Crystal  Space group  Case  Method  Remark  Ionization energy [eV]
BaY2CaO5  Pnma  (100) surface, from the bulk band edges  ML-r²SCAN  -  4.40
triclinic InCe7Ca14Ge10N33(100) surface  P-1, triclinic  from the bulk band edges  ML-r²SCAN  -  4.12
monoclinic In3Sc3K10Se14(111) surface  Cc, monoclinic  from the bulk band edges  ML-r²SCAN+rVV10  -  4.59
cubic Ta2MgO6(211) surface  Pm-3, cubic  from the bulk band edges  ML-HSE  -  8.67
monoclinic SnGeS3(110) surface  P2_1/c, monoclinic  from the bulk band edges  ML-HSE  -  5.61
monoclinic AlYO4(11-1) surface  P2/c, monoclinic  from the bulk band edges  ML-HSE  -  7.34
NdHfSbO6  Cm  (001) surface, from the bulk band edges  ML-HSE  4f levels left out  6.67
trigonal Cr2AlP3H4O11(10-11) surface  P-3, trigonal  from the bulk band edges  ML-r²SCAN  -  5.55
tetragonal Al2HgGeAs4(102) surface  I-42m, tetragonal  from the bulk band edges  ML-r²SCAN+rVV10  -  5.24
monoclinic C6O3N6(011) surface  P2_1/c, monoclinic  from the bulk band edges  ML-r²SCAN  -  8.05
tetragonal ThIn2O4(101) surface  P4/mmm, tetragonal  from the bulk band edges  ML-r²SCAN+U  -  5.05
tetragonal FeCd2AgO4(101) surface  I-42m, tetragonal  from the bulk band edges  ML-HSE  -  6.19
orthorhombic MgCaPO3N(111) surface  Pnma, orthorhombic  from the bulk band edges  ML-r²SCAN  -  5.04
CuSiF6·4H2O  P21/c  (001) surface, from the bulk band edges  ML-HSE  -  8.35
Se3S  P3121  (10-12) surface, from the bulk band edges  ML-r²SCAN+rVV10  -  5.35
monoclinic Ga2SrAs2(101) surface  P2/m, monoclinic  from the bulk band edges  ML-HSE  -  3.29
Mg2WO5  Pnma  (101) surface, from the bulk band edges  ML-HSE  -  8.01
triclinic TiZrSr2Ge2O10(001) surface  P-1, triclinic  from the bulk band edges  ML-HSE  -  7.61
rhombohedral NiZnO2(10-14) surface  R-3m, rhombohedral  from the bulk band edges  ML-HSE  -  5.75
tetragonal CaSeO4(100) surface  I4_1/amd, tetragonal  from the bulk band edges  ML-r²SCAN  -  8.37
chalcopyrite MgGeAs2(001) surface  -  from the bulk band edges  ML-r²SCAN  -  5.30
orthorhombic ZnCaBaP2(010) surface  Cmc2_1, orthorhombic  from the bulk band edges  ML-r²SCAN+rVV10  -  2.44
triclinic HfSr4N4(001) surface  P-1, triclinic  from the bulk band edges  ML-HSE  -  2.09
triclinic BaK2Se2(001) surface  P-1, triclinic  from the bulk band edges  ML-HSE  -  3.87